Machine-learning estimates (not simulated directly)

* aluminum (space group Fm-3m, #225), dilute limit of La doping: ML-r2SCAN meta-GGA dissolution energy from the elemental solute 0.45 eV